Surrogate-model predictions

surrogate r2SCAN+rVV10 gives a film of aluminum fluoride (0001) on chromia (0001) an interfacial work of separation of 1 J/m^2. surrogate r2SCAN+rVV10 gives a film of CuAu3 (100) on nickel monosilicide (001) an interfacial work of separation of 2.91 J/m^2. surrogate r2SCAN+rVV10 predicts that a film of V3B4 (001) on Nb5Te4 (110) has an interfacial work of separation of 2.37 J/m^2. surrogate r2SCAN+rVV10 predicts that a film of tungsten carbide (11-20) on MgCu2 (111) has an interfacial work of separation of 3.49 J/m^2. surrogate r2SCAN+rVV10 predicts that a film of Y3Ge5 (001) on ErMg (110) has an interfacial work of separation of 2.26 J/m^2. surrogate r2SCAN+rVV10 gives Cmcm TiSi2(021) on I4/mmm CsAuCl3(001) (remark: this method failed a lab check: work of separation) an interfacial work of separation of 0.31 J/m^2. surrogate r2SCAN+rVV10 predicts that a film of sodium iodide (100) on palladium sulfide (101) has an interfacial work of separation of 0.5 J/m^2. surrogate r2SCAN+rVV10 predicts that a film of tantalum disulfide (0001) on nickel oxide (100) (remark: this method failed a lab check: work of separation) has an interfacial work of separation of 1.02 J/m^2. surrogate r2SCAN+rVV10 predicts that Im-3m Fe(110) on Pbca ZnSb(001) (remark: this method failed a lab check: work of separation) has an interfacial work of separation of 2.34 J/m^2. surrogate r2SCAN+rVV10 gives a film of lanthanum antimonide (100) on lanthanum bismuthide (100) an interfacial work of separation of 1.25 J/m^2. surrogate r2SCAN+rVV10 gives Sc(0001) on Ti2N(111) (anti-rutile structure) (remark: this method has passed no lab check, and failed one on pairs that react) an interfacial work of separation of 3.01 J/m^2. surrogate r2SCAN+rVV10 gives a film of gadolinium indate (10-10) on barium stannate (100) an interfacial work of separation of 1.83 J/m^2. surrogate r2SCAN+rVV10 gives a film of gallium fluoride (01-12) on tantalum oxynitride (100) an interfacial work of separation of 1.96 J/m^2. surrogate r2SCAN+rVV10 predicts that a film of tetraindium triselenide (010) on lithium selenide (110) has an interfacial work of separation of 0.39 J/m^2. surrogate r2SCAN+rVV10 predicts that a film of tungsten disilicide (101) on tantalum arsenide (103) has an interfacial work of separation of 2.09 J/m^2. surrogate r2SCAN+rVV10 gives a film of titanium diantimonide (110) on titanium diselenide (0001) an interfacial work of separation of 0.64 J/m^2. surrogate r2SCAN+rVV10 gives a film of barium stannate (100) on tungsten diselenide (0001) an interfacial work of separation of 0.54 J/m^2. surrogate r2SCAN+rVV10 predicts that a film of CaAg (010) on TbMg (111) has an interfacial work of separation of 1.4 J/m^2. surrogate r2SCAN+rVV10 predicts that Pnma NdRhO3(100) on C2/m AlNbO4(110) has an interfacial work of separation of 1.66 J/m^2. surrogate r2SCAN+rVV10 predicts that a film of scandium diboride (10-11) on Ru2B3 (10-10) has an interfacial work of separation of 3.8 J/m^2. surrogate r2SCAN+rVV10 gives a film of nickel (111) on hexagonal cadmium sulfide (0001)A (remark: this method failed a lab check: work of separation) an interfacial work of separation of 1.95 J/m^2. surrogate r2SCAN+rVV10 predicts that N-ended molybdenum mononitride (11−20) with a Pt3Sn (111) overlayer (remark: this method has passed no lab check, and failed one on pairs that react) has an interfacial work of separation of 1.36 J/m^2. surrogate r2SCAN+rVV10 gives a film of rhodium (100) on Ni3Sn4 (001) an interfacial work of separation of 3.78 J/m^2. surrogate r2SCAN+rVV10 gives gallium nitride (10−10) with a chromium (110) overlayer (remark: this method failed its lab check) an interfacial work of separation of 2.98 J/m^2. surrogate r2SCAN+rVV10 gives Al(111) on MoB2(10−14) (rhombohedral MoB2 structure) (remark: this method has passed no lab check, and failed one on pairs that react) an interfacial work of separation of 2.68 J/m^2. surrogate r2SCAN+rVV10 gives a film of pentamolybdenum trisilicide (100) on ferric oxide (10-11) (remark: this method failed a lab check: work of separation) an interfacial work of separation of 3.35 J/m^2. surrogate r2SCAN+rVV10 predicts that P-3m1 TiTe2(0001) on R-3m CuInO2(01-12) (remark: this method failed a lab check: work of separation) has an interfacial work of separation of 0.54 J/m^2. surrogate r2SCAN+rVV10 gives Fm-3m BaTe(100) on Fm-3m AgCl(100) an interfacial work of separation of 0.68 J/m^2. surrogate r2SCAN+rVV10 gives Fm-3m SrO(100) on Fm-3m KCl(100) an interfacial work of separation of 0.3 J/m^2. surrogate r2SCAN+rVV10 gives a film of palladium (100) on ErMg (100) an interfacial work of separation of 4.56 J/m^2. surrogate r2SCAN+rVV10 gives a film of platinum (100) on lanthanum phosphide (100) (remark: this method failed a lab check: work of separation) an interfacial work of separation of 3.23 J/m^2. surrogate r2SCAN+rVV10 predicts that a film of TmMg (100) on titanium nitride (100) has an interfacial work of separation of 2.1 J/m^2.